Task: estimate the ML-r²SCAN result for ordered Sr<sub>1.5</sub>Ca<sub>1.5</sub>HfO<sub>5</sub> [P2, #3].
Answer: valence-band hole effective mass 5.2 m_0

Task: estimate the ML-r²SCAN result for melt-quenched amorphous (SnO<sub>2</sub>)<sub>0.798</sub>(ZnO)<sub>0.109</sub>(In<sub>2</sub>O<sub>3</sub>)<sub>0.049</sub>(Ga<sub>2</sub>O<sub>3</sub>)<sub>0.044</sub> (remark: a learned potential made the glass).
Answer: low-frequency dielectric constant 14.6

Q: What does ML-r²SCAN give for Li<sub>2</sub>Y<sub>12</sub>Si<sub>12</sub>S<sub>37</sub> [P2/c, #13] (300 K)?
A: The κ<sub>L</sub> (isotopically pure) is 1.40 W/(m·K).

Task: estimate the ML-r²SCAN+rVV10 result for La<sub>3</sub>GaSe<sub>6</sub> [Cmc2<sub>1</sub>, #36].
Answer: valence-band hole effective mass 1.07 m_0

Q: What does ML-r²SCAN give for the In impurity in Ag at T = 600 K?
A: The grain boundary segregation free energy is -0.12 eV.

Q: What does ML-r²SCAN give for a film of La<sub>3</sub>In on InP (110)?
A: The interfacial energy σ is -2.36 J m⁻².

Q: What does ML-r²SCAN give for Ca<sub>4</sub>Mg<sub>4</sub>Zr<sub>3</sub>Sc [Fmmm, #69]?
A: The intraband plasma frequency is 2.25 eV.

Q: What does ML-r²SCAN give for crystalline Pd<sub>3</sub>Ni on Al<sub>2</sub>O<sub>3</sub>, with 2 interfacial O atoms per nm² (remark: a learned potential made the glass)?
A: The rigid work of separation is 1.53 J m⁻².

Task: estimate the ML-r²SCAN result for Ca<sub>2</sub>Rh<sub>3</sub>Al [R-3m, #166].
Answer: shear modulus μ 46.6 GPa

Q: What does ML-r²SCAN give for Ni<sub>2</sub>Mo<sub>5</sub>Mn [Pn-3m, #224]?
A: The bulk modulus B<sub>0</sub> is 231 GPa.

Q: What does ML-r²SCAN+D3 give for melt-quenched amorphous Ge<sub>23</sub>Te<sub>28</sub>S<sub>49</sub> (at.%) (remark: a learned potential made the glass)?
A: The E<sub>form</sub> is -0.13 eV atom⁻¹.

Task: estimate the ML-GGA-PBEsol result for Ti6PdSn2 [P-62m].
Answer: enthalpy of formation -0.34 eV atom⁻¹

Task: estimate the ML-r²SCAN+rVV10 result for Th<sub>5</sub>RuSb<sub>3</sub> [P6<sub>3</sub>/mcm, #193].
Answer: enthalpy of formation -0.83 eV atom⁻¹

Q: What does ML-HSE06 with spin–orbit coupling give for the ZnSTe (Te content 31.25%)/In<sub>0.8125</sub>Al<sub>0.1875</sub>As<sub>0.25</sub>P<sub>0.75</sub> heterojunction, coherently strained to (001)-oriented GaAs (remark: this method failed a lab check)?
A: The conduction band offset ΔE<sub>c</sub> (positive if lower in ZnS<sub>0.6875</sub>Te<sub>0.3125</sub>) is -0.24 eV.

Task: estimate the ML-r²SCAN result for CuAgMn<sub>6</sub> [P-6m2, #187].
Answer: enthalpy of formation 0.05 eV atom⁻¹

Q: What does ML-r²SCAN give for Zr3Be on amorphous HfO2 (remark: a learned potential made the glass)?
A: The rigid work of separation is 3.67 J m⁻².

Task: estimate the ML-r²SCAN+rVV10 with HSE06 band edges result for the Fd-3m ZnAl<sub>2</sub>O<sub>4</sub> (110)/P4<sub>2</sub>/mnm TiO<sub>2</sub> (100) heterojunction.
Answer: valence band offset ΔE<sub>v</sub> (positive if lower in TiO<sub>2</sub>) -0.06 eV

Task: estimate the ML-r²SCAN result for La<sub>13</sub>In<sub>2</sub> [P-1, #2].
Answer: predicted band gap E<sub>g</sub> 0.00 eV

Task: estimate the ML-r²SCAN+rVV10 with HSE06 band edges result for Ga(010) on AlF3(11−20) (rhombohedral trifluoride structure).
Answer: Schottky barrier Φ<sub>n</sub> 2.17 eV

Task: estimate the ML-r²SCAN+rVV10 with HSE06 band edges result for a B antisite on the P site (B<sub>P</sub>) in B<sub>6</sub>AsP<sub>5</sub> [C2, #5] (in the growth limit that most favours this defect) (remark: further charges may be stable).
Answer: formation energy (E<sub>F</sub> = E<sub>g</sub>/2) 2.27 eV

Q: What does ML-r²SCAN+rVV10 give for amorphous Mg19Sb4Se39Te38 (remark: a learned potential made the glass)?
A: The Young modulus is 24.6 GPa.

Task: estimate the ML-r²SCAN with HSE06's shift result for amorphous Ni50Nb50 oxide (remark: a learned potential made the glass; this method failed a lab check).
Answer: predicted band gap energy by the Tauc method 4.07 eV

Q: What does ML-r²SCAN give for a (010) slab of TaAlCu<sub>5</sub>Mo<sub>6</sub>Au<sub>2</sub> [P2, #3]?
A: The vacuum work function is 4.68 eV.

Task: estimate the ML-r²SCAN+U result for a neutral P monovacancy (V<sub>P</sub>) in CoPO<sub>3</sub> [R-3c, #167] (phosphorus chemical potential at its upper limit).
Answer: defect formation energy 7.88 eV

Q: What does ML-HSE give for KSnF<sub>3</sub> [Cc, #9]?
A: The predicted band gap E<sub>g</sub> is 4.60 eV.

Q: What does ML-r²SCAN+rVV10 give for Sr<sub>2</sub>Zn<sub>5</sub>CN<sub>3</sub> [Pmma, #51]?
A: The enthalpy of formation is -0.38 eV atom⁻¹.

Task: estimate the ML-r²SCAN+rVV10 result for YScTe<sub>3</sub> [P-3c1, #165] (remark: without LO-TO splitting).
Answer: highest Γ-point phonon frequency 245 1/cm

Q: What does ML-r²SCAN give for a (010) slab of Cd<sub>2</sub>Ta<sub>2</sub>O<sub>7</sub> [Cmc2<sub>1</sub>, #36] (from the bulk band edges)?
A: The ionization potential is 7.06 eV.

Task: estimate the ML-r²SCAN result for Cu<sub>2</sub>Au<sub>5</sub>Al<sub>2</sub> [P1, #1].
Answer: enthalpy of formation -0.21 eV atom⁻¹

Q: What does ML-r²SCAN+U, with HSE06's ε∞ give for Sr<sub>2</sub>Hg(OH)<sub>6</sub> [P2<sub>1</sub>/c, #14]?
A: The static dielectric constant ε<sub>0</sub> is 11.0.

Q: What does ML-r²SCAN give for La3Sn2Ge2HO13 [P-1]?
A: The effective mass of electrons is 0.48 m_0.

Q: What does ML-r²SCAN+U and HSE06 give for Cd<sub>2</sub>ZrWO<sub>6</sub> [P2<sub>1</sub>/c, #14]?
A: The static dielectric constant ε<sub>0</sub> is 39.9.